Surrogate-model predictions

{"formula": "cubic PbSe(100) grown on SiC(110) (F-43m)", "xc": "surrogate r²SCAN+rVV10", "work of separation [J/m²]": 1.6}
{"formula": "cubic ZrN(100) grown on tetragonal Ba2OTe(001)", "xc": "surrogate r²SCAN+rVV10", "remark": "this method failed a lab check: work of separation", "work of separation [J/m²]": 0.6}
{"formula": "bcc Cs(110) grown on C15 PrMg2(111)", "xc": "surrogate r²SCAN+rVV10", "work of separation [J/m²]": 0.54}
{"formula": "Fm-3m ScB12(110) on Pm-3m CsBr(110)", "xc": "surrogate r²SCAN+rVV10", "remark": "this method failed a lab check: work of separation", "work of separation [J/m²]": 0.73}
{"formula": "tetragonal BaNb7O9(001) grown on fcc Au(110)", "xc": "surrogate r²SCAN+rVV10", "work of separation [J/m²]": 1.39}
{"formula": "tetragonal Bi2O2Se(103) grown on orthorhombic AgCuS(010)", "xc": "surrogate r²SCAN+rVV10", "work of separation [J/m²]": 0.5}
{"formula": "cubic ScPtSb(110) grown on orthorhombic RuSb2(110)", "xc": "surrogate r²SCAN+rVV10", "work of separation [J/m²]": 1.59}
{"formula": "cubic ScSe(100) grown on defect chalcopyrite ZnAl2Se4(100)", "xc": "surrogate r²SCAN+rVV10", "remark": "this method failed a lab check: work of separation", "work of separation [J/m²]": 0.6}
{"formula": "orthorhombic PdSe2(001) grown on hexagonal InN(11-20)", "xc": "surrogate r²SCAN+rVV10", "work of separation [J/m²]": 0.74}
{"formula": "Li(110) on a TiSi-terminated Ti5Si3(10−11) substrate", "xc": "surrogate r²SCAN+rVV10", "remark": "this method has passed no lab check, and failed one on pairs that react", "work of separation [J/m²]": 1.94}
{"formula": "Fm-3m Al(110) on I-42d CuInS2(110)", "xc": "surrogate r²SCAN+rVV10", "remark": "this method failed a lab check: work of separation", "work of separation [J/m²]": 1.22}
{"formula": "Pt(001) on a 4H-type SiC(10−10) substrate", "xc": "surrogate r²SCAN+rVV10", "remark": "this method failed its lab check", "work of separation [J/m²]": 3.99}
{"formula": "Pnnm PtGe2(110) on R-3m NaN3(01-12)", "xc": "surrogate r²SCAN+rVV10", "remark": "this method failed a lab check: work of separation", "work of separation [J/m²]": 0.32}
{"formula": "cubic ZrB12(111) grown on tetragonal RbN3(001)", "xc": "surrogate r²SCAN+rVV10", "remark": "this method failed a lab check: work of separation", "work of separation [J/m²]": 1.6}
{"formula": "L12 ScRh3(100) grown on hexagonal Hf5Si3(10-10)", "xc": "surrogate r²SCAN+rVV10", "work of separation [J/m²]": 5.82}
{"formula": "L10 NbIr(101) grown on CdSb-type ZnAs(010)", "xc": "surrogate r²SCAN+rVV10", "remark": "this method failed a lab check: work of separation", "work of separation [J/m²]": 2.68}
{"formula": "hexagonal Nb2AlC(0001) grown on AuCu3-type TmIn3(111)", "xc": "surrogate r²SCAN+rVV10", "work of separation [J/m²]": 3.24}
{"formula": "hexagonal Cr2AlC(0001) grown on cubic PdCu3(110)", "xc": "surrogate r²SCAN+rVV10", "work of separation [J/m²]": 4}
{"formula": "orthorhombic Ir3Si4(100) grown on cubic SrTiO3(100)", "xc": "surrogate r²SCAN+rVV10", "remark": "this method failed a lab check: work of separation", "work of separation [J/m²]": 1.87}
{"formula": "zinc-blende AlSb(111)B grown on orthorhombic CsS(010)", "xc": "surrogate r²SCAN+rVV10", "work of separation [J/m²]": 0.54}
{"formula": "Fm-3m Ca(111) on P63/mmc BN(0001)", "xc": "surrogate r²SCAN+rVV10", "remark": "this method failed a lab check: work of separation", "work of separation [J/m²]": 0.22}
{"formula": "I41/amd Zr9S2(001) on Cmcm Nb2B3(010)", "xc": "surrogate r²SCAN+rVV10", "work of separation [J/m²]": 4.06}
{"formula": "W(110) on Sr-ended SrMoO3(001) (cubic perovskite structure)", "xc": "surrogate r²SCAN+rVV10", "remark": "this method has passed no lab check, and failed one on pairs that react", "work of separation [J/m²]": 1.43}
{"formula": "tetragonal NbPd3(112) grown on cubic SrCl2(111)", "xc": "surrogate r²SCAN+rVV10", "remark": "this method failed a lab check: work of separation", "work of separation [J/m²]": 0.68}